| Compound | Symmetry | System | Functional | Ionization potential [eV] |
|---|---|---|---|---|
| CdSiTe4Tl2 | No. 121 | (100) facet, from the bulk band edges | ML-HSE06 hybrid DFT | 5.44 |